Surrogate-model predictions

1. hexagonal Mg (0001)/tetragonal ScVO$_4$ (101): estimated r2SCAN+rVV10 (remark: this method failed a lab check: work of separation) work of interfacial separation 1.1 J/m^2
2. cubic FeRh (100)/hexagonal BaAg$_5$ (0001): estimated r2SCAN+rVV10 work of interfacial separation 2.49 J/m^2